# Learned estimates of DFT results (not simulated directly)

- BiO<sub>6</sub>Sc<sub>3</sub> [No. 13]: ML-r2SCAN+rVV10 hole mass 1.9 mₑ
- melt-quenched amorphous Hf<sub>0.67</sub>Al<sub>0.33</sub>O<sub>0.98</sub>N<sub>0.57</sub>: ML-r2SCAN (remark: a learned potential made the glass) ε<sub>s</sub> 19
- γ-Ca<sub>2</sub>GeO<sub>4</sub>(010)/cubic GaN(110) interface: ML-r2SCAN+rVV10 with HSE06 band edges valence band offset of the film with respect to the substrate -1.5 eV
- ordered B<sub>8</sub>Se<sub>5.5</sub>S<sub>5.5</sub> [No. 4]: ML-HSE06 with spin-orbit coupling where it matters, averaged at 300 K, over all directions average hole effective mass (HSE06) 1.6 mₑ
- KLaZnCl6 [P-31c]: ML-r2SCAN+rVV10 electron effective mass m* 9 mₑ
- InMg<sub>2</sub>O<sub>6</sub>V [No. 62]: ML-r2SCAN high-frequency dielectric constant 3.9
- PbSnO<sub>3</sub>–KNb<sub>x</sub>Sb<sub>1−x</sub>O<sub>3</sub> (x = 0.25) heterointerface, strained to PrScO<sub>3</sub> (001): an ML model of a dielectric-dependent hybrid with spin–orbit coupling (remark: this method failed a lab check) valence band offset of the first layer with respect to the second layer 0.8 eV
- Cl<sub>2</sub>F<sub>8</sub>Sr [No. 12]: ML-r2SCAN estimated VBM–CBM gap 3.6 eV
- GeMgO<sub>6</sub>Sc<sub>2</sub> [No. 148], Mg<sub>i</sub> migration, ion charge: 2, path: the easiest: ML-r2SCAN on a learned potential's paths E<sub>mig</sub> 1.4 eV
- dysprosium oxychloride (001) surface [No. 59]: ML-r2SCAN+rVV10 (remark: 4f levels left out) VBM depth below vacuum 8.1 eV
- O<sub>9</sub>SnZr<sub>4</sub> (10-10) surface [No. 150]: ML-r2SCAN surface formation energy 1.0 J/m^2
- aluminum tantalate (131) surface [No. 12], from the bulk band edges: ML-r2SCAN VBM depth below vacuum 7.8 eV
- CePd₃S₄ [Pm3̄n, No. 223]: ML-r2SCAN r2SCAN plasma frequency 1.9 eV
- VCoCuAl [F-43m]: ML-r2SCAN ΔE<sub>f</sub> -0.2 eV per atom
- Ba<sub>9</sub>O<sub>10</sub>Sn (001) surface [No. 4]: ML-r2SCAN VBM depth below vacuum 2.4 eV
- BaRb<sub>2</sub>Te<sub>2</sub> [No. 166]: ML-HSE06+D3 ΔE<sub>f</sub> -1.5 eV per atom
- AgF<sub>3</sub>Mg [No. 148]: ML-r2SCAN (remark: without LO-TO splitting) maximum zone-center phonon frequency (no LO-TO splitting) 479 cm-1
- LaYO<sub>3</sub>–SrZr<sub>x</sub>Hf<sub>1−x</sub>O<sub>3</sub> (x = 0.5) heterointerface, strained to PbSnO<sub>3</sub> (001): an ML model of a dielectric-dependent hybrid with spin–orbit coupling (remark: this method failed a lab check) conduction band offset of the second layer with respect to the first layer -1.3 eV
- melt-quenched amorphous Si<sub>0.68</sub>Mg<sub>0.32</sub>O<sub>1.04</sub>N<sub>0.43</sub>: an ML model of a learned potential density 2.7 g/cc
- Mn<sub>3</sub>Se<sub>3</sub>Zn [No. 12]: ML-r2SCAN shear elastic modulus 14 GPa
- ErH₂/diamond (100) metal-semiconductor junction: ML-r2SCAN interfacial energy σ 3.3 J/m^2
- K<sub>2</sub>SSe<sub>2</sub>V [No. 12]: ML-HSE06 estimated VBM–CBM gap 2.1 eV
- Zn4MoN4 [P1], neutral N vacancy, N-rich: ML-r2SCAN defect formation energy 1.7 eV
- loellingite FeAs<sub>2</sub>(101) with a trigonal SiTe<sub>2</sub>(0001) overlayer, coincidence cell 3: ML-r2SCAN+rVV10 (remark: this method failed a lab check) interface separation energy 1.0 J/m^2
- As<sub>2</sub>Ca<sub>2</sub>Sr [No. 164], As self-interstitial, in the growth limit that most favours this defect: ML-r2SCAN+rVV10 with HSE06 band edges (remark: further charges may be stable) defect formation energy at mid-gap 2.1 eV
- N<sub>2</sub>ZnZr [No. 156], C substitutional on N: ML-HSE06 (remark: further charges may be stable) (+/0) CTL above the VBM 0.4 eV
- melt-quenched amorphous ZnO–WO<sub>3</sub>–GeO<sub>2</sub>–SnO<sub>2</sub> (40 mol% ZnO, 28 mol% WO<sub>3</sub>, 26 mol% GeO<sub>2</sub>, 6 mol% SnO<sub>2</sub>): ML-r2SCAN+rVV10 (remark: a learned potential made the glass) density 5.6 g/cc
- O<sub>2</sub>RbSc [No. 122]: ML-r2SCAN electron effective mass m* 0.5 mₑ
- CoNiS<sub>4</sub>Te [No. 156]: ML-r2SCAN+rVV10 estimated VBM–CBM gap 0.0 eV
- Pd(001) on LaGaO3(010) (orthorhombic perovskite structure): ML-r2SCAN+rVV10 with HSE06 band edges electron barrier height 3.4 eV
- melt-quenched amorphous Al<sub>2</sub>O<sub>3</sub>–SiO<sub>2</sub>–K<sub>2</sub>O (54.1 mol% Al<sub>2</sub>O<sub>3</sub>, 36.1 mol% SiO<sub>2</sub>, 9.8 mol% K<sub>2</sub>O): ML-r2SCAN+rVV10 (remark: a learned potential made the glass) tensile modulus 93 GPa
- In<sub>x</sub>Ga<sub>1−x</sub>As (x = 0.5625)–GaAs heterointerface, strained to In<sub>0.625</sub>Ga<sub>0.375</sub>As (001): ML-HSE06 with spin–orbit coupling (remark: this method failed a lab check) conduction band offset of the second layer with respect to the first layer 0.2 eV